YCuSnS3 (Ama2) by ML-DFT (r2SCAN) (remark: without LO-TO splitting) → highest zone-center phonon frequency 313 cm⁻¹
Cu2ZnSiTeS3 (Cm) by ML-DFT (r2SCAN) (remark: without LO-TO splitting) → highest zone-center phonon frequency 476 cm⁻¹
BeHfN2 (I-42d) by ML-DFT (r2SCAN) (remark: without LO-TO splitting) → highest zone-center phonon frequency 805 cm⁻¹
BiMnO4 (C2/c) by ML-DFT (r2SCAN) (remark: without LO-TO splitting) → highest zone-center phonon frequency 748 cm⁻¹
Pt2In2O7 (Fd-3m) by ML-r²SCAN+U (remark: without LO-TO splitting) → highest zone-center phonon frequency 746 cm⁻¹
ScTaO4 (P-421m) by ML-DFT (r2SCAN) (remark: without LO-TO splitting) → highest zone-center phonon frequency 850 cm⁻¹
C6H12Cl2GeSe2 (Cmc21) by ML-r²SCAN+rVV10 (remark: without LO-TO splitting) → highest zone-center phonon frequency 3182 cm⁻¹
BaCaGe (P4/nmm) by ML-DFT (r2SCAN) (remark: without LO-TO splitting) → highest zone-center phonon frequency 204 cm⁻¹
Cs6K3GaSb4 (P63/mmc) by ML-r²SCAN+rVV10 (remark: without LO-TO splitting) → highest zone-center phonon frequency 200 cm⁻¹
Zn2LaGaO5 (P63/mmc) by ML-DFT (r2SCAN) (remark: without LO-TO splitting) → highest zone-center phonon frequency 694 cm⁻¹
SiAg8Po2Se10 (R3m) by ML-r²SCAN+rVV10 (remark: without LO-TO splitting) → highest zone-center phonon frequency 390 cm⁻¹
ScO(O3) (Pmn21) by ML-r²SCAN+rVV10 (remark: without LO-TO splitting) → highest zone-center phonon frequency 1251 cm⁻¹